Predictions of a model fitted to DFT for materials that may not exist (not simulated directly):

We ran ML-HSE06 with spin–orbit coupling on the interface of Si1−xGex (x = 0.09375) with Si1−xGex (x = 0.40625), strained to Si0.5Ge0.5 (001) (remark: this method failed a lab check) and found that its hole barrier from the first layer into the second is -0.15 eV.

When the Hg2Ge2As3B (1 0 0) surface [C2, no. 5] is calculated with ML-r²SCAN+rVV10, the surface energy is 0.58 J/m2.

We ran ML-DFT-HSE06 on an indium interstitial in InLa15Si24O72 [P1, no. 1] (remark: further charges may be stable) and found that its transition level above valence band (+1/0) is 4.67 eV.

We ran ML-r²SCAN+rVV10 with HSE06 band edges on I41/amd CaCrO4(110) grown on Pca21 HfO2(100) and found that its valence offset (film less substrate) is -0.70 eV.